All results below come from a machine-learned surrogate that estimates what the named method would give; none is a calculation or measurement. Some random noise has been added.

Surrogate hybrid DFT (HSE06) puts the complex binding energy (neutral pair from neutral constituents, positive means attraction) for Mg on Ca's site next to interstitial Cl in CaF2 (Fm-3m) at 1.9 eV.
Going by surrogate hybrid DFT (HSE06), the binding energy (positive if they attract) (between neutral defects) for an Ag-for-In substitution neighboring the Au interstitial in bixbyite In2O3 (Ia-3) should be 1.44 eV.
If surrogate hybrid DFT (HSE06) is used for the Ga$_\text{In}$–Ag$_\text{In}$ center in bixbyite In$_{2}$O$_{3}$ (Ia$\bar{3}$, No. 206), the resulting binding energy for neutral defects (positive if bound) is 0.2 eV.
The binding energy E_b (energy released on pairing) for neutral defects that surrogate hybrid DFT (HSE06) assigns to Cd on Ga's site next to interstitial C in β-Ga2O3 (C2/m) is 2.35 eV.
In the case of a pair made of Se on the O site and Mo on the Hf site in o-HfO₂ (No. 29), the pairing energy for neutral pair from neutral constituents (positive = bound) from surrogate hybrid DFT (HSE06) is 1.8 eV.
Estimated binding energy (positive if they attract) (between neutral defects) for Si on Ga's site next to W on Ga's site in zinc-blende GaSb (F-43m) (surrogate hybrid DFT (HSE06)): 0.7 eV.
We report the surrogate hybrid DFT (HSE06) binding energy (positive if they attract) (between neutral defects) for a nearest-neighbor Sn_Zn–F_i pair in zincblende ZnSe as about 2.93 eV.
For the complex binding energy for neutral pair from neutral constituents (energy released on pairing) for a $\mathrm{F_{As}}$-$\mathrm{Zr_{In}}$ pair in CuAu-I ordered In$_{0.5}$Ga$_{0.5}$As (P$\bar{4}$m2, modeled as an ordered alloy), the surrogate hybrid DFT (HSE06) value is about 0.47 eV.
Surrogate hybrid DFT (HSE06) predicts the binding energy (positive if they attract) (between neutral defects) for a molybdenum interstitial next to a tungsten interstitial in anatase titania (I41/amd, No. 141) to be 0.08 eV.
Note on an O vacancy complexed with Ga substituting for Zr in monoclinic ordered Hf0.5Zr0.5O2 (Pc, alloy in an ordered configuration): association energy (energy released on pairing) for neutral pair from neutral constituents with surrogate hybrid DFT (HSE06) is about 4.0 eV.
Turning to the Cl-W pair (Cl_P–W_Ga) in zinc-blende GaP, the surrogate hybrid DFT (HSE06) complex binding energy (isolated defects minus complex) for neutral pair from neutral constituents amounts to 0.33 eV.
Estimated complex binding energy (energy cost of separating the pair) for neutral pair from neutral constituents for the Sc_{i}-Fe_{Ga} complex in gallium antimonide (GaSb) (surrogate hybrid DFT (HSE06)): about 1.5 eV.
Turning to the P_F-C_F associate in cubic CaF2, the surrogate hybrid DFT (HSE06) association energy for neutral defects (energy cost of separating the pair) amounts to 5.4 eV.
For an O vacancy adjacent to Cu at an interstitial site in cubic yttrium sesquioxide, the surrogate hybrid DFT (HSE06) binding energy (positive if they attract) (between neutral defects) is 2.6 eV.
For reference, the surrogate hybrid DFT (HSE06) pairing energy (positive = bound) for neutral pair from neutral constituents for interstitial Co next to interstitial N in zinc-blende CdTe (F-43m) is 3.2 eV.
In surrogate hybrid DFT (HSE06), the binding energy Eb (neutral pair from neutral constituents, energy released on pairing) associated with gold replacing zinc next to a chlorine interstitial (Au_Zn–Clᵢ) in zinc-blende ZnTe is about 1.1 eV.
